the TiO2(110) (rutile structure)/Sb(0001) interface was studied in ML-r2SCAN+rVV10 with HSE06 band edges, where its Schottky barrier height for electrons equals 0.61 eV.

Mo(110) on TiO2-ended BaTiO3(001) (cubic perovskite structure) was studied in ML-r2SCAN+rVV10 with HSE06 band edges, where its Schottky barrier height for electrons equals -0.02 eV.

the Al2O3(01−12) (corundum structure)/Pd(001) interface was studied in ML-r2SCAN+rVV10 with HSE06 band edges, where its Schottky barrier height for electrons equals 4.65 eV.

Within ML-r2SCAN+rVV10 with HSE06 band edges, the CaCO3(10−14) (calcite structure)/Ag(001) interface is found to have a Schottky barrier height for electrons of 3.50 eV.

Within ML-r2SCAN+rVV10 with HSE06 band edges, V(110) on KBr(110) (rock salt structure) is found to have a Schottky barrier height for electrons of 1.06 eV.

the MgF2(100) (rutile structure)/La(111) interface was studied in ML-r2SCAN+rVV10 with HSE06 band edges, where its Schottky barrier height for electrons equals 1.72 eV.

Within ML-r2SCAN+rVV10 with HSE06 band edges, the ZrO2-terminated BaZrO3(001) (cubic perovskite structure)/Tl(0001) interface is found to have a Schottky barrier height for electrons of 1.48 eV.

the YTaO4(010) (M′-fergusonite structure)/Rh(001) interface was studied in ML-r2SCAN+rVV10 with HSE06 band edges, where its Schottky barrier height for electrons equals 1.57 eV.

the CaF2(111) (fluorite structure)/Pb(001) interface was studied in ML-r2SCAN+rVV10 with HSE06 band edges, where its Schottky barrier height for electrons equals 3.69 eV.

the GeO2(100) (rutile structure)/Pt(001) interface was studied in ML-r2SCAN+rVV10 with HSE06 band edges, where its Schottky barrier height for electrons equals 0.13 eV.

Within ML-r2SCAN+rVV10 with HSE06 band edges, the BiOCl(001) (matlockite structure)/Al(111) interface is found to have a Schottky barrier height for electrons of -0.12 eV.

the Pb-terminated PbTiO3(100) (tetragonal perovskite structure)/CoAl(110) interface was studied in ML-r2SCAN+rVV10 with HSE06 band edges, where its Schottky barrier height for electrons equals 1.13 eV.